{"compound": "K₃MoO₃(PO₄)", "space_group": "C2/m", "system": "neutral vacant oxygen site, O-rich", "method": "ML-HSE06", "ΔEf [eV]": 4.19}
{"compound": "Li₂Al₂Cr₃TeO₁₆", "space_group": "P1", "system": "neutral vacant oxygen site, O-rich", "method": "ML-r²SCAN", "ΔEf [eV]": 1.35}
{"compound": "CsTbSe₂ (cesium terbium selenide)", "space_group": "P2₁/c", "system": "neutral vacant cesium site, Cs-rich", "method": "ML-r²SCAN", "ΔEf [eV]": 3.65}
{"compound": "molybdenum disilicide (MoSi₂)", "space_group": "I4/mmm", "system": "neutral vacant molybdenum site, Mo-rich", "method": "ML-r²SCAN", "ΔEf [eV]": 3.88}
{"compound": "C15 YPt₂", "system": "neutral vacant platinum site, Pt-rich", "method": "ML-r²SCAN", "ΔEf [eV]": 2.49}
{"compound": "cuprous oxide (Cu₂O)", "space_group": "P4₃2₁2", "system": "neutral vacant oxygen site, O-rich", "method": "ML-r²SCAN", "ΔEf [eV]": 2.51}
{"compound": "Y₆Cr₂Ir₂O (yttrium chromium iridium oxide)", "space_group": "C222", "system": "neutral vacant chromium site, Cr-rich", "method": "ML-r²SCAN", "ΔEf [eV]": 0.69}
{"compound": "Zn₃Cr₂O₉ (zinc chromium oxide)", "space_group": "P2₁/m", "system": "neutral vacant zinc site, Zn-rich", "method": "ML-r²SCAN", "ΔEf [eV]": 5.84}